Neural-network predictions for possibly hypothetical materials:

triclinic La2TiZnSn2O8 [P1, No. 1], Ti_Zn center, Δμ at the growth limit of lowest defect ΔHf by ML-r2SCAN with HSE06 band edges (remark: further charges may be stable) → defect formation energy at the valence band maximum (q = +2) -1.74 eV
cubic Na3SbO3 [I-43m, No. 217], Pm_Na center, Δμ at the growth limit of lowest defect ΔHf by ML-r2SCAN with HSE06 band edges (remark: further charges may be stable) → defect formation energy at the valence band maximum (q = +2) -1.48 eV
orthorhombic Ce2HfSe5 [Pnma, No. 62], Va_Hf center, Δμ at the growth limit of lowest defect ΔHf by ML-r2SCAN+rVV10 with HSE06 band edges (remark: further charges may be stable) → defect formation energy at the valence band maximum (q = +2) 1.58 eV
tetragonal MgGa2SiN4 [I-42m, No. 121], C_N center, Δμ at the growth limit of lowest defect ΔHf by ML-r2SCAN with HSE06 band edges (remark: further charges may be stable) → defect formation energy at the valence band maximum (q = +2) 1.87 eV
Mg4V2O9 [P21], interstitial O, in the growth that favours it most by ML-r2SCAN with HSE06 band edges (remark: further charges may be stable) → defect formation energy at the valence band maximum (q = +2) 0.87 eV
cubic ordered CdTe0.75Se0.25 [P-43m, No. 215], Ta_Cd center, Δμ at the growth limit of lowest defect ΔHf by ML-r2SCAN+rVV10 with HSE06 band edges (remark: further charges may be stable) → defect formation energy at the valence band maximum (q = +2) 1.06 eV
orthorhombic ordered W0.5Mo0.5S2 [Amm2, No. 38], Ta_W center, Δμ at the growth limit of lowest defect ΔHf by ML-r2SCAN+rVV10 with HSE06 band edges (remark: further charges may be stable) → defect formation energy at the valence band maximum (q = +2) 1.46 eV
orthorhombic CsCdP3O9 [Pnma, No. 62], Nb_P center, Δμ at the growth limit of lowest defect ΔHf by ML-r2SCAN with HSE06 band edges (remark: further charges may be stable) → defect formation energy at the valence band maximum (q = +2) -1.31 eV